# ML estimates for materials that may not exist (not simulated directly)

compound	theory	remark	interfacial cleavage energy [J/m²]
copper(111)/B-terminated hafnium diboride (0001)	ML-r2SCAN+rVV10	this method failed a lab check	4.08
copper(001)/lanthanum oxychloride (001)	ML-r2SCAN+rVV10	this method failed a lab check	0.49
palladium(001)/Li-terminated lithium aluminate (101)	ML-r2SCAN+rVV10	this method failed a lab check	0.86
Sr(001) on Ta-ended TaB2(0001) (aluminium diboride structure)	ML-r2SCAN+rVV10	this method failed a lab check	1.93